Surrogate-model predictions

Within estimated r²SCAN+rVV10, the orthorhombic SrHfO$_{3}$ (001)/cubic Ba$_{2}$MgWO$_{6}$ (110) interface is found to have a work of separation per unit area of 1.36 J/m^2.